Approximate values: calculated results with some random noise added.

Evaluating the work of separation for Y2MoO6(010) on AlN(11-20) with approximate r²SCAN+rVV10 gives 2.85 J/m².
The approximate r²SCAN+rVV10 result for the work of separation of I4/mcm Hf2Si(001) on P-6m2 WN(10-10) is about 4.72 J/m².
Result for Zr3GeO8(001) on HfO2(001) (Pbca), approximate r²SCAN+rVV10 level, work of separation: 3.46 J/m².
We consider fcc Co(111) on CuAl2(110), for which the approximate r²SCAN+rVV10 work of separation is about 3.8 J/m².
For Pm-3m ScRh3(110) on Ia-3 Dy2O3(110) (remark: this method failed a lab check: work of separation), the work of separation at the approximate r²SCAN+rVV10 level of theory is 2.27 J/m².
For Cu2MgSiSe4(010) on BiCuS2(001), the work of separation at the approximate r²SCAN+rVV10 level of theory is about 0.88 J/m².
Entry for RuO2(100) on SiTe2(01-11): approximate r²SCAN+rVV10 work of separation = 1.04 J/m².
Approximate r²SCAN+rVV10 puts the work of separation for I4/mcm Ta2B(101) on P63/mmc Zr(0001) at 4.9 J/m².
For the work of separation of Sc2O2S(0001) on SnO2(110), approximate r²SCAN+rVV10 yields about 1.29 J/m².
The predicted work of separation for Ta2C(01-11) on Ba3P4(110) (remark: this method failed a lab check: work of separation), using approximate r²SCAN+rVV10, is 1.63 J/m².
Entry for Ti2AlC(0001) on Nb2Se(100): approximate r²SCAN+rVV10 work of separation = about 3.13 J/m².
In this work, the work of separation for TiSi2(010) (Cmcm) on Sb2Te3(0001) (remark: this method failed a lab check: work of separation) at the approximate r²SCAN+rVV10 level is 1.05 J/m².
For LaRu2(100) on Sm2O2S(01-11) (remark: this method failed a lab check: work of separation), the approximate r²SCAN+rVV10 work of separation is 1.91 J/m².
According to approximate r²SCAN+rVV10, the work of separation for Re(0001) on top of Ta2C(01−11) (anti-CdI2 type) equals 4.7 J/m².
According to approximate r²SCAN+rVV10, the work of separation for R-3m Sb(0001) on Fd-3m YNi2(111) equals 2.70 J/m².
Using approximate r²SCAN+rVV10, we find that the work of separation for HfRu(111) on MgB7(001) (remark: this method failed a lab check: work of separation) is about 3.83 J/m².
Method: approximate r²SCAN+rVV10; property: work of separation; structure: Ta2N(0001) on ZrB12(111); value: about 8.63 J/m².
